Approximate values from a learned model (not simulated directly).

ML-r2SCAN meta-GGA gives hexagonal Nb4CuC2P in P-6m2 an interband ε2 (0.5 eV) of 58. ML-r2SCAN meta-GGA predicts that Sr2BiO4 in Pbam has a universal anisotropy index of 0.258. ML-r2SCAN meta-GGA gives hexagonal In3Cu8Ag in P-62m an absorption of a small sphere in water (400 to 700 nm) of 17.5 μm²/μm³. ML-r2SCAN+U gives triclinic FeInGa2O6 in P1 a distance to the next conduction band of its spin of 0.06 eV.